These calculated values have been blurred a little, so none is exact.

The approximate HSE06+SOC value of the hole barrier from the first layer into the second for the interface of AlPSb (Sb fraction 0.25) with InGaP (In fraction 0.6875), coherently strained to (110)-oriented GaAs is -0.12 eV.
Evaluating the valence offset (film less substrate) for a tetragonal PrSF(001)/tetragonal thorium oxysulfide (001) stack (remark: 4f levels left out) with approximate r2SCAN+rVV10 with HSE06 band edges gives about -0.49 eV.
Applied to Hg solute in W at 750 K, approximate DFT (r2SCAN) gives the segregation energy at the deepest site as about -2.32 eV.
Density functional theory with approximate hybrid DFT (HSE06) puts the transition level above valence band (-1/-2) for a vacancy–Si defect pair (Vac$_{Ga}$–Si$_{Ga}$) in gallium(III) phosphide (GaP) (remark: Si_Ga–v_Ga can rearrange into a lower defect) at 0.92 eV.
Going by approximate DFT (r2SCAN), the migration barrier (in all three dimensions) for Al-vacancy-assisted migration of Al-site Mo in aluminium (Al) should be about 2.69 eV.
Result for Ti-vacancy-assisted migration of Ti-site Si in anatase titania (-4 charge state), approximate DFT (r2SCAN) level, upper bound on the migration barrier (in all three dimensions): about 3.02 eV.
For Cu Σ11(113) GB + S_Cu at the loose site, the approximate r2SCAN (Ansatz, on a learned potential's structure, mesh ang: 32) segregation energy per defect is -0.42 eV.
[approximate r2SCAN+rVV10 with HSE06 band edges] The electron barrier from the lower sheet into the upper for PtSeS on WSSe is -0.85 eV.
The predicted hole barrier from the first layer into the second for GaAs0.9375P0.0625/Al0.1875Ga0.8125As on GaAs(001), using approximate HSE06+SOC, is 0.05 eV.
The predicted energy relative to the main interface site (in place of Ga, in the second atomic layer of In0.25Ga0.75As) for interfacial Fe occupying Ga or In lattice sites in the In$_{0.25}$Ga$_{0.75}$As/GaAs(001) heterostructure (1.56×10¹⁴ atoms/cm²), using approximate DFT (r2SCAN), is -0.04 eV.
